Estimates for ideal, clean interfaces

Calculations on cuprite Cu2O(111) with an antifluorite Be2C(111) overlayer with estimated r²SCAN+rVV10 yield a W_sep of 1.9 J/m2.
Calculations on tetragonal CoPt(100) with a trigonal Sc2C(10-10) overlayer with estimated r²SCAN+rVV10 yield a W_sep of 3.4 J/m2.
Calculations on Pm-3m Ni3Si(110) on P63/mcm Zr5Si3(10-10) with estimated r²SCAN+rVV10 yield a W_sep of 4.6 J/m2.
Calculations on cubic ZnSe(110) with a tetragonal CuInS2(101) overlayer with estimated r²SCAN+rVV10 yield a W_sep of 0.4 J/m2.
With estimated r²SCAN+rVV10, we obtain for P63/mmc PdTe(0001) on R-3 Mo3Te4(01-12) a W_sep of 1.1 J/m2.
Calculations on Fd-3m LiZn(111) on Fm-3m VH2(110) with estimated r²SCAN+rVV10 yield a W_sep of 1.7 J/m2.
Calculations on orthorhombic Bi2TeO6(110) with a trigonal Ti3O(0001) overlayer with estimated r²SCAN+rVV10 (remark: this method failed a lab check: work of separation) yield a W_sep of 7.3 J/m2.
Calculations on hexagonal GaS(0001) with a hexagonal PbI2(0001) [4H polytype] overlayer with estimated r²SCAN+rVV10 yield a W_sep of 0.1 J/m2.
With estimated r²SCAN+rVV10, we obtain for P-3m1 Ti2O(0001) on Fd-3m TiW(110) [bcc (110)] a W_sep of 4.7 J/m2.
With estimated r²SCAN+rVV10, we obtain for orthorhombic CaTi2O4(010) with a monoclinic Pt6Si5(001) overlayer a W_sep of 2.3 J/m2.
Calculations on rhombohedral TlSbTe2(0001) with a hexagonal V2AlC(0001) overlayer with estimated r²SCAN+rVV10 (remark: this method failed a lab check: work of separation) yield a W_sep of 0.9 J/m2.
Calculations on α-Mg3Sb2(0001) with a hexagonal BN(0001) overlayer with estimated r²SCAN+rVV10 yield a W_sep of 0.3 J/m2.
Calculations on Cu(001) deposited on BaWO4(001) with estimated r²SCAN+rVV10 (remark: this method failed a lab check: a work of adhesion's change between two substrates) yield a W_sep of 0.7 J/m2.
Calculations on I4/mcm W2B(001) on Pm-3m ThRh3(100) with estimated r²SCAN+rVV10 yield a W_sep of 6.6 J/m2.
Calculations on bcc Li(110) with a cubic Ir3Ge7(110) overlayer with estimated r²SCAN+rVV10 yield a W_sep of 2.4 J/m2.
With estimated r²SCAN+rVV10, we obtain for orthorhombic PtGeSe(010) with a rock-salt HoS(100) overlayer (remark: this method failed a lab check: work of separation) a W_sep of 1.4 J/m2.
With estimated r²SCAN+rVV10, we obtain for fcc Al(111) with a monoclinic TaTe2(20-1) overlayer a W_sep of 0.6 J/m2.
With estimated r²SCAN+rVV10, we obtain for rhombohedral Ba3Nb2O8(01-12) with a cubic BaSnO3(110) overlayer a W_sep of 1.4 J/m2.
With estimated r²SCAN+rVV10, we obtain for rhombohedral Sb2Te2Se(0001) with a cubic CoSi2(110) overlayer (remark: this method failed a lab check: work of separation) a W_sep of 0.8 J/m2.
With estimated r²SCAN+rVV10, we obtain for hexagonal CdS(0001)A with a hexagonal Re(0001) overlayer (remark: this method failed a lab check: work of separation) a W_sep of 2 J/m2.
With estimated r²SCAN+rVV10, we obtain for rhombohedral MgAl2Se4(0001) with an orthorhombic PtSi(011) overlayer (remark: this method failed a lab check: work of separation) a W_sep of 0.3 J/m2.
With estimated r²SCAN+rVV10, we obtain for trigonal Er2O2Se(0001) with a tetragonal MoO2(101) overlayer (remark: this method failed a lab check: work of separation) a W_sep of 1.7 J/m2.
Calculations on Fm-3m CaO(100) on P4/nmm NaMgAs(001) with estimated r²SCAN+rVV10 yield a W_sep of 0.5 J/m2.
With estimated r²SCAN+rVV10, we obtain for body-centered tetragonal In(110) with a hexagonal Pt2Si3(0001) overlayer a W_sep of 1.9 J/m2.
Calculations on hexagonal Zr(0001) with a hexagonal YGa2(10-11) overlayer with estimated r²SCAN+rVV10 yield a W_sep of 2.9 J/m2.
Calculations on defect chalcopyrite ZnAl2Se4(001) with a rock-salt ErAs(100) overlayer with estimated r²SCAN+rVV10 (remark: this method failed a lab check: work of separation) yield a W_sep of 0.9 J/m2.
Calculations on hexagonal GaN(10-10) with a cubic BaF2(110) overlayer with estimated r²SCAN+rVV10 yield a W_sep of 0.8 J/m2.
With estimated r²SCAN+rVV10, we obtain for AgMg(110) deposited on corundum-type In2O3(11−20) (remark: this method failed a lab check: a work of adhesion's change between two substrates) a W_sep of 1.7 J/m2.
With estimated r²SCAN+rVV10, we obtain for cubic V3Si(110) with an orthorhombic Nb3B4(101) overlayer a W_sep of 5.5 J/m2.
Calculations on cubic Pd13Te3(111) with an orthorhombic CaAg(010) overlayer with estimated r²SCAN+rVV10 yield a W_sep of 2.9 J/m2.
With estimated r²SCAN+rVV10, we obtain for C40 TaGe2(10-10) with a cubic PtAl(100) overlayer a W_sep of 2.5 J/m2.
Calculations on half-Heusler ZrCoBi(100) with an orthorhombic ZrSi(010) overlayer with estimated r²SCAN+rVV10 (remark: this method failed a lab check: work of separation) yield a W_sep of 2.7 J/m2.